Approximate values: calculated results with some random noise added.

Note on the carbon-beryllium pair (CN–BeB) in h-boron nitride: binding energy (positive if they attract) (Be_B(-1) + C_N(0) → Be_B–C_N(-1)) with approximate HSE06 is -1.32 eV.
The approximate r2SCAN number for the upper bound on the migration barrier (in all three dimensions) of zirconium diffusing interstitially in rutile tin dioxide (P4$_{2}$/mnm, +4 charge state) is about 1.76 eV.
The approximate HSE06 value of the binding energy (positive if they attract) (between neutral defects) for the nitrogen-carbon pair (N$_{i}$–C$_{i}$) in diamond cubic silicon (Fd-3m) is 3.3 eV.
Going by approximate HSE06, the metastable transition level below conduction band (+3/+2) for F on O's site next to a vacancy of O in wurtzite BeO (P63mc) should be 6.42 eV.
Question: For the phosphorus-chlorine pair (PC–ClC) in 4H-silicon carbide, what is the binding energy (positive if they attract) (between neutral defects) in approximate HSE06? Answer: 0.38 eV.
